Estimates, from a fitted model

Q: What is the ML-estimated highest phonon frequency of YPtSi2?
A: 380 cm^-1.